Estimates for ideal, clean interfaces

Task: estimate the surrogate r²SCAN+rVV10 result for Pm-3n W(100) on P-6m2 TaN(10-10).
Answer: work of separation 3.71 J/m²

Q: What does surrogate r²SCAN+rVV10 give for CuRhO$_2$(10$\bar{1}$4) covered by NdCd(110) (remark: this method failed a lab check: work of separation)?
A: The work of separation is 3.77 J/m².